Machine-learning estimates, not calculations

| formula | method | remark | W_sep [J/m2] |
|---|---|---|---|
| RbSmSe2(10-14) (R-3m) with a CrB(111) (Cmcm) overlayer | estimated r2SCAN+rVV10 | this method failed a lab check: work of separation | 1.01 |
| CaO2(001) (I4/mmm) with an AgAlTe2(101) (I-42d) overlayer | estimated r2SCAN+rVV10 | - | 0.38 |
| FeAs2(010) (Pnnm) with a NbGa3(112) (I4/mmm) overlayer | estimated r2SCAN+rVV10 | this method failed a lab check: work of separation | 1.93 |
| Fd-3m MgIn2S4(100) on Pm-3m K3AuO(100) | estimated r2SCAN+rVV10 | - | 0.77 |
| Ca4As2O(101) (I4/mmm) with an Ag(100) (Fm-3m) overlayer | estimated r2SCAN+rVV10 | this method failed a lab check: work of separation | 1.16 |
| CrB4(100) (Pnnm) with an IrSi(011) (Pnma) overlayer | estimated r2SCAN+rVV10 | - | 4.45 |
| ZnCN2(110) (I-42d) with a HfSi(001) (Pnma) overlayer | estimated r2SCAN+rVV10 | this method failed a lab check: work of separation | 1.13 |
| film of Ga(010) on Mo-terminated cubic perovskite-structured SrMoO3(001) | estimated r2SCAN+rVV10 | this method has passed no lab check, and failed one on pairs that react | 1.5 |
| P4/mmm MnIr(112) on Cmcm ScSi(001) | estimated r2SCAN+rVV10 | - | 3.78 |
| film of Pd(001) on wurtzite-structured AlN(10−10) | estimated r2SCAN+rVV10 | this method failed its lab check | 2.84 |
| film of AgMg(110) on HfO2(111) (baddeleyite type) | estimated r2SCAN+rVV10 | this method failed a lab check: a work of adhesion's change between two substrates | 0.94 |
| P63mc InN(10-10) on Cmcm BaPdS2(010) | estimated r2SCAN+rVV10 | - | 1.67 |
| PrOCl(001) (P4/nmm) with a LaAsTe(001) (Pnma) overlayer | estimated r2SCAN+rVV10 | - | 0.6 |
| SiO2(110) (I-42d) with a NbC(100) (Fm-3m) overlayer | estimated r2SCAN+rVV10 | this method failed a lab check: work of separation | 1.3 |
| I-43m Li3NbO4(100) on P4/nmm AgLaOS(001) | estimated r2SCAN+rVV10 | - | 0.73 |
| LiCl(100) (Fm-3m) with a Pd7Se2(10-1) (P21/c) overlayer | estimated r2SCAN+rVV10 | this method failed a lab check: work of separation | 0.54 |
| Zr3AlN(010) (Cmcm) with an ErMg(110) (Pm-3m) overlayer | estimated r2SCAN+rVV10 | - | 2.83 |
| TaIr3(111) (Pm-3m) with a Fe(100) (Im-3m) overlayer | estimated r2SCAN+rVV10 | - | 4.61 |
| ZnGa2Se4(100) (I-4) with a Cs2TeBr6(100) (Fm-3m) overlayer | estimated r2SCAN+rVV10 | - | 0.16 |
| Ba5Nb4O15(0001) (P-3m1) with a TiAlN2(001) (P4/mmm) [rock salt (100)] overlayer | estimated r2SCAN+rVV10 | this method failed a lab check: work of separation | 1.13 |
| I4/mmm VNi3(001) on I4/mcm Co2B(211) | estimated r2SCAN+rVV10 | - | 5.53 |
| GdScO3(110) (Pnma) with a NbPd3(112) (I4/mmm) overlayer | estimated r2SCAN+rVV10 | this method failed a lab check: work of separation | 2.12 |
| film of Ni(001) on CrB-structured TaB(111) | estimated r2SCAN+rVV10 | this method has passed no lab check, and failed one on pairs that react | 4.68 |
| Pt(100) (Fm-3m) with a MoO2(100) (P42/mnm) overlayer | estimated r2SCAN+rVV10 | - | 1.92 |
| K(110) on Mo-ended Mo3Si(001) (A15 structure) | estimated r2SCAN+rVV10 | this method has passed no lab check, and failed one on pairs that react | 1.02 |
| film of Re(0001) on ζ-Fe2N-structured V2C(110) | estimated r2SCAN+rVV10 | this method has passed no lab check, and failed one on pairs that react | 4.97 |
| KH(110) (Fm-3m) with a ScAuSn(110) (F-43m) overlayer | estimated r2SCAN+rVV10 | - | 0.87 |
| Pm-3m ScAl3(100) on Pm-3n Nb3Sn(100) | estimated r2SCAN+rVV10 | - | 3.63 |
| B13C2(01-15) (R-3m) with a SrPd5(10-10) (P6/mmm) overlayer | estimated r2SCAN+rVV10 | - | 3.72 |
| Cu2S(102) (P43212) with a FePd(101) (P4/mmm) overlayer | estimated r2SCAN+rVV10 | this method failed a lab check: work of separation | 1.63 |
| Fm-3m Co(111) on Pbcn MgNb2O6(100) | estimated r2SCAN+rVV10 | this method failed a lab check: work of separation | 0.7 |
| TaB2(10-12) (P6/mmm) with a HgIn(10-14) (R-3m) overlayer | estimated r2SCAN+rVV10 | - | 2.32 |